Properties predicted by machine learning (not calculations)

[ML-r²SCAN] solid solution of nitrogen in tantalum at a temperature of 500 K: Gibbs energy of GB segregation = -1.33 eV
[ML-r²SCAN] Tc in Au at 550 K: Gibbs energy of GB segregation = -0.11 eV